Machine-learning estimates, not calculations

4H-SiC (P63mc), nearest-neighbour pair of an empty Si lattice site and a single Pt atom replacing C by ML-HSE06 => fixed-charge binding energy for Pt_C(-1) + v_Si(-1) → Pt_C–v_Si(-2) 5.24 eV
alpha-quartz SiO2 (P3221), nearest-neighbour pair of P at a site normally held by Si and the Nb_Si substitutional defect by ML-estimated HSE06 => energy released by the reaction Nb_Si(0) + P_Si(-1) → Nb_Si–P_Si(-1) 1.51 eV
HfO2 (Pca21), nearest-neighbor pair of an extra, interstitial fluorine atom and silicon at an oxygen site by ML-HSE06 (remark: shallow levels aren't counted) => E(+5/+3) − E_VBM 2.37 eV
monoclinic ZrO2 (P21/c), first-neighbour pair formed by substitutional Cl on the O site and Ag on the Zr sublattice by surrogate HSE06 (remark: shallow levels aren't counted) => (-1/-2) level measured from the valence band maximum 1.7 eV
CuAu-I ordered InGaAs2 (P-4m2), Y_In-Be_i complex, an ordered alloy by ML-HSE06 => neutral complex dissociation energy 0.13 eV
wurtzite GaN, B_Ga-Na_Ga pair by surrogate HSE06 => pair binding energy at total charge 0 0.88 eV
germanium, Cr_i defect and one H atom in an interstitial position on neighbouring sites by ML-predicted HSE06 => binding energy of the neutral pair 1.92 eV
WC-type TaN, Zn on the N site paired with a N vacancy by ML-estimated r2SCAN => activation energy for migration 4.69 eV